Estimates for ideal, clean interfaces

- I4/mmm TiAl3(112) on Pm-3m NdZn(100): estimated r2SCAN+rVV10 separation work 2.59 J m-2
- ZrGe2 (010) [Cmcm] on top of WO3 (001) [P4/nmm]: estimated r2SCAN+rVV10 (remark: this method failed a lab check: work of separation) separation work 1.76 J m-2
- Pm-3m RuAl(110) on Pnma ScAlO3(100): estimated r2SCAN+rVV10 (remark: this method failed a lab check: work of separation) separation work 1.67 J m-2
- Pmn21 WTe2(001) on Cmcm HfSi2(010): estimated r2SCAN+rVV10 separation work 1.33 J m-2
- P63/mcm Y5Si3(10-10) on Cmcm FeAl6(100): estimated r2SCAN+rVV10 separation work 2.7 J m-2
- Ca2Ge (001) [Pnma] on top of CdTe (111)A [F-43m]: estimated r2SCAN+rVV10 separation work 1.17 J m-2
- ZrRu (110) [Pm-3m] on top of SnO2 (110) [P4_2/mnm]: estimated r2SCAN+rVV10 (remark: this method failed a lab check: work of separation) separation work 3.15 J m-2
- NiSb2 (010) [Pnnm] on top of LaZn (110) [Pm-3m]: estimated r2SCAN+rVV10 separation work 2.27 J m-2
- Zr9S2 (001) [I4_1/amd] on top of AuI (001) [P4_2/ncm]: estimated r2SCAN+rVV10 (remark: this method failed a lab check: work of separation) separation work 1.76 J m-2
- Cu3Ge (001) [Pmmn] on top of TiS3 (001) [P2_1/m]: estimated r2SCAN+rVV10 (remark: this method failed a lab check: work of separation) separation work 0.8 J m-2
- P6/mmm YCo5(10-10) on Pnma Ca2SiO4(010): estimated r2SCAN+rVV10 (remark: this method failed a lab check: work of separation) separation work 1.24 J m-2
- NbGa3 (001) [I4/mmm] on top of PtAs2 (100) [Pa-3]: estimated r2SCAN+rVV10 (remark: this method failed a lab check: work of separation) separation work 2.28 J m-2
- PbI2 (0001) [P6_3mc] [4H polytype] on top of Si (111) [Fd-3m]: estimated r2SCAN+rVV10 separation work 0.47 J m-2
- AlN (10-10) [P6_3mc] on top of WSe2 (0001) [P6_3/mmc]: estimated r2SCAN+rVV10 separation work 0.51 J m-2
- Sn-terminated 211 MAX-type Ti2SnC (0001)–Ga (010) interface: estimated r2SCAN+rVV10 (remark: this method has passed no lab check, and failed one on pairs that react) ideal work of separation (W_sep) 1.72 J m-2
- IrGe4 (10-10) [P3_121] on top of CaCd2P2 (10-11) [P-3m1]: estimated r2SCAN+rVV10 (remark: this method failed a lab check: work of separation) separation work 1.21 J m-2
- NbN (100) [Fm-3m] on top of WSi2 (110) [I4/mmm]: estimated r2SCAN+rVV10 separation work 2.79 J m-2
- Ni3Si (111) [Pm-3m] on top of PbSe (111) [Fm-3m]: estimated r2SCAN+rVV10 (remark: this method failed a lab check: work of separation) separation work 1.07 J m-2
- P6/mmm SrAg5(11-21) on I4/mmm TiGa3(112): estimated r2SCAN+rVV10 separation work 1.87 J m-2
- F-43m LiZnP(110) on P63/mmc WS2(0001): estimated r2SCAN+rVV10 separation work 0.34 J m-2
- B6O (01-12) [R-3m] on top of BN (100) [F-43m]: estimated r2SCAN+rVV10 separation work 4.1 J m-2
- Dy (10-10) [P6_3/mmc] on top of ZrSiS (001) [P4/nmm]: estimated r2SCAN+rVV10 separation work 2.04 J m-2
- VNi3 (101) [I4/mmm] on top of Ac (111) [Fm-3m]: estimated r2SCAN+rVV10 separation work 3.48 J m-2
- CoSn2 (110) [I4/mcm] on top of Ga2O3 (10-11) [R-3c]: estimated r2SCAN+rVV10 (remark: this method failed a lab check: work of separation) separation work 1.66 J m-2
- P63/mmc Cd(0001) on R-3c InF3(0001): estimated r2SCAN+rVV10 (remark: this method failed a lab check: work of separation) separation work 0.63 J m-2
- MoP2 (111) [Cmc2_1] on top of PtSe2 (0001) [P-3m1]: estimated r2SCAN+rVV10 separation work 0.59 J m-2
- PaAs (100) [Fm-3m] on top of TlErS2 (0001) [R-3m]: estimated r2SCAN+rVV10 (remark: this method failed a lab check: work of separation) separation work 0.47 J m-2
- ZrGe (110) [Pnma] on top of NaCl (100) [Fm-3m]: estimated r2SCAN+rVV10 (remark: this method failed a lab check: work of separation) separation work 0.43 J m-2
- Hf (0001) [P6_3/mmc] on top of SrAg5 (0001) [P6/mmm]: estimated r2SCAN+rVV10 separation work 3.03 J m-2
- SrF2 (111) [Fm-3m] on top of Ga2Te5 (100) [I4/m]: estimated r2SCAN+rVV10 separation work 0.21 J m-2
- Er2O2Se (0001) [P-3m1] on top of InF3 (0001) [R-3c]: estimated r2SCAN+rVV10 separation work 1.05 J m-2
- P63/mcm Nb5N6(10-10) on Pm-3n Nb3Pt(100): estimated r2SCAN+rVV10 separation work 4.8 J m-2